Approximate values from a learned model for real and hypothetical materials

ML-r2SCAN meta-GGA run on monoclinic CuBr2 [P21/c, monoclinic], for T = 300 K finished: percent 4-phonon contribution to τ⁻¹ of heat-carrying phonons = 17.1
ML-r2SCAN meta-GGA run on tetragonal EuLiAsS4 [I41/acd, tetragonal], for T = 300 K finished: percent 4-phonon contribution to τ⁻¹ of heat-carrying phonons = 9.6
ML-r2SCAN+U run on tetragonal NbO5P [I-4m2, tetragonal], for T = 300 K finished: percent 4-phonon contribution to τ⁻¹ of heat-carrying phonons = 9.4
ML-r2SCAN+rVV10 run on monoclinic Al3GaBa2S8 [Pm, monoclinic], for T = 300 K finished: percent 4-phonon contribution to τ⁻¹ of heat-carrying phonons = 11.7
ML-r2SCAN+rVV10 run on trigonal In2Mg2Se5 [P-3m1, trigonal], for T = 300 K finished: percent 4-phonon contribution to τ⁻¹ of heat-carrying phonons = 12.4
ML-r2SCAN meta-GGA run on monoclinic Cs2SiB4O9 [C2, monoclinic], for T = 300 K finished: percent 4-phonon contribution to τ⁻¹ of heat-carrying phonons = 19.9
ML-r2SCAN meta-GGA run on Be2SnSiAs4 [I-4], at 300 K finished: percent 4-phonon contribution to τ⁻¹ of heat-carrying phonons = 6.4
ML-r2SCAN meta-GGA run on orthorhombic Sn2Mg6Si [Immm, orthorhombic], for T = 300 K finished: percent 4-phonon contribution to τ⁻¹ of heat-carrying phonons = 5.03
ML-r2SCAN meta-GGA run on monoclinic SrGe2O5 [C2, monoclinic], for T = 300 K finished: percent 4-phonon contribution to τ⁻¹ of heat-carrying phonons = 10.9
ML-r2SCAN meta-GGA run on trigonal SnMgTeO6 [P-31c, trigonal], for T = 300 K finished: percent 4-phonon contribution to τ⁻¹ of heat-carrying phonons = 4.53
ML-r2SCAN meta-GGA run on trigonal Ca10P6O24Se [P-3, trigonal], for T = 300 K finished: percent 4-phonon contribution to τ⁻¹ of heat-carrying phonons = 22.6
ML-r2SCAN+rVV10 run on monoclinic SnCrS3 [P21/m, monoclinic], for T = 300 K finished: percent 4-phonon contribution to τ⁻¹ of heat-carrying phonons = 5.68
ML-r2SCAN meta-GGA run on half-Heusler SnRhTa, for T = 300 K finished: percent 4-phonon contribution to τ⁻¹ of heat-carrying phonons = 3.15
ML-r2SCAN+rVV10 run on orthorhombic InYS3 [Cmc21, orthorhombic], for T = 300 K finished: percent 4-phonon contribution to τ⁻¹ of heat-carrying phonons = 10.8
ML-r2SCAN+U run on monoclinic MnBiF6 [P21/c, monoclinic], for T = 300 K finished: percent 4-phonon contribution to τ⁻¹ of heat-carrying phonons = 17.6
ML-r2SCAN meta-GGA run on monoclinic NbCsP2S7 [C2, monoclinic], for T = 300 K finished: percent 4-phonon contribution to τ⁻¹ of heat-carrying phonons = 21.2
ML-r2SCAN meta-GGA run on monoclinic AuRuV2O8 [C2/m, monoclinic], for T = 300 K finished: percent 4-phonon contribution to τ⁻¹ of heat-carrying phonons = 20.1
ML-r2SCAN meta-GGA run on orthorhombic CuGd2O4 [Pnnm, orthorhombic], for T = 300 K finished: percent 4-phonon contribution to τ⁻¹ of heat-carrying phonons = 8.1
ML-r2SCAN+U run on NiMnY2O6 [R-3], at 300 K finished: percent 4-phonon contribution to τ⁻¹ of heat-carrying phonons = 20.4
ML-r2SCAN+U run on Mn3ZnCr2Fe6O16 [R-3m], at 300 K finished: percent 4-phonon contribution to τ⁻¹ of heat-carrying phonons = 3.84
ML-r2SCAN+rVV10 run on rhombohedral CrGaSe3 [R3m, rhombohedral], for T = 300 K finished: percent 4-phonon contribution to τ⁻¹ of heat-carrying phonons = 5.63
ML-r2SCAN+rVV10 run on AlSb [P42/mnm], at 300 K finished: percent 4-phonon contribution to τ⁻¹ of heat-carrying phonons = 15.5
ML-r2SCAN+rVV10 run on monoclinic C8H4B2S6 [P21/c, monoclinic], for T = 300 K finished: percent 4-phonon contribution to τ⁻¹ of heat-carrying phonons = 14.3
ML-r2SCAN meta-GGA run on orthorhombic WInN3 [Cmcm, orthorhombic], for T = 300 K finished: percent 4-phonon contribution to τ⁻¹ of heat-carrying phonons = 7.5
ML-r2SCAN+U run on triclinic NbHf6GdO16 [P1, triclinic], for T = 300 K finished: percent 4-phonon contribution to τ⁻¹ of heat-carrying phonons = 5.28
ML-r2SCAN meta-GGA run on tetragonal SnBeAg2S4 [I-42m, tetragonal], for T = 300 K finished: percent 4-phonon contribution to τ⁻¹ of heat-carrying phonons = 27.5
ML-r2SCAN+rVV10 run on Ca4SbPO [I4mm], at 300 K finished: percent 4-phonon contribution to τ⁻¹ of heat-carrying phonons = 12.7
ML-r2SCAN meta-GGA run on Hf5Np2InTe2N9 [P21/m], at 300 K finished: percent 4-phonon contribution to τ⁻¹ of heat-carrying phonons = 6.6
ML-r2SCAN meta-GGA run on orthorhombic BaGeS2 [Pmc21, orthorhombic], for T = 300 K finished: percent 4-phonon contribution to τ⁻¹ of heat-carrying phonons = 7.1
ML-r2SCAN meta-GGA run on Nd3UO6F3 [P63/m], at 300 K finished: percent 4-phonon contribution to τ⁻¹ of heat-carrying phonons = 7.2
ML-r2SCAN meta-GGA run on monoclinic BiRhO3 [C2/m, monoclinic], for T = 300 K finished: percent 4-phonon contribution to τ⁻¹ of heat-carrying phonons = 8.3
ML-r2SCAN meta-GGA run on triclinic ZnH2 [P-1, triclinic], for T = 300 K finished: percent 4-phonon contribution to τ⁻¹ of heat-carrying phonons = 26.3